hexagonal CaCu2Ga (P63/mmc, no. 194)
functional: ML-r²SCAN
cohesive energy (E_coh): 3.46 eV per atom